Machine-learning estimates, not calculations

Calculations on α-CdP$_2$ (110) with a cubic ZrO$_2$ (110) overlayer with surrogate r2SCAN+rVV10 yield a work per unit area to separate the interface into two free surfaces of 1 J m-2.